Surrogate-model predictions

{"formula": "monoclinic HfO2", "sg": "P21/c", "case": "Al on Hf's site next to Sr on Hf's site", "xc": "ML-predicted HSE06", "defect-pair binding energy for Al_Hf(0) + Sr_Hf(0) → Al_Hf–Sr_Hf(0) [eV]": 1.73}